These notes report only estimates from a machine-learned model of what the named methods would give, not calculations or measurements. Some random noise has been added.

ML-estimated DFT-r2SCAN predicts the work of adhesion (energy per area to part the interface into relaxed surfaces, leaving the impurity where the energy is lower) for the In(101)/TiSi2(010) (C54 type) junction incorporating Cl at a dose of 3.7e14 cm^-2 (remark: not checked against measurements) to be about 0.34 J/m^2.
[ML-estimated DFT-HSE06] The interstitial detachment energy (cost of moving the added interstitial far from the cluster, all species neutral) for the B interstitial trapped by a vacancy with four Zn on neighbouring lattice sites in diamond-cubic Ge (Fd-3m) is about 2.5 eV.
This section concerns the complex formed when Ru at an interstitial site joins a vacancy with three Sb on neighbouring lattice sites in diamond cubic Si (Fd-3m) (remark: all defects neutral), whose binding energy of the added interstitial in ML-estimated DFT-HSE06 is 2.2 eV.
As for the Zr5Ge3/Ge(111) interface with an extra O atom between lattice sites (remark: an idealized interface), the best-site segregation energy with ML-estimated DFT-r2SCAN comes out at about -1.89 eV.
What does ML-estimated DFT-HSE06 give for the pairing energy (isolated neutral defects minus neutral pair, positive if bound) of the first-neighbour pair formed by a single Li adatom and a single Nb adatom in MoTe2 monolayer? about 1.9 eV.
For the Eb (neutral pair from neutral constituents, isolated defects minus complex) of Ti on Si's site next to Zn on Si's site in diamond cubic Si (Fd-3m), ML-estimated DFT-HSE06 yields about 1.0 eV.
The ML-estimated DFT-HSE06 number for the binding energy (positive if they attract) (between neutral defects) of interstitial Li next to interstitial vanadium in rutile TiO2 (P42/mnm) is about 0.1 eV.
For reference, the ML-estimated DFT-HSE06 binding energy for an adsorbed Nb atom next to one Ta atom adsorbed on the sheet in MoTe2 monolayer (remark: all defects neutral) is 0.71 eV.
